Estimates, from a fitted model

For each compound: ML-estimated Young's modulus E [GPa]; ML-estimated enthalpy of formation ΔH_f [eV/at.]; ML-estimated indentation hardness [gigapascals]
Ta0.68Fe0.32 246 -0.09 10.8
Al12 Fe4 Gd5 In5 Si6 133 -0.43 4.81
Cl2 Nd1 O3 W1 68 -2.58 3.72
Nb1 Zn12 139 -0.12 4.10
Pr7In6Ge1.7Ni6.3 85 -0.55 4.47
Cd1 O5 Ti2 175 -2.81 6.9
Cu3Ga 124 -0.13 3.57
Co1 Sb1 Yb1 112 -0.69 4.85
MnBe12 283 -0.08 11.7
Ba3 H1 N3 Nb1 71 -0.97 4.14
V0.99Te0.01Pd3 209 -0.18 3.44
Pd2 Sb2 Ti1 Zn1 103 -0.60 4.53
In1 N3 Ti4 285 -1.51 2.91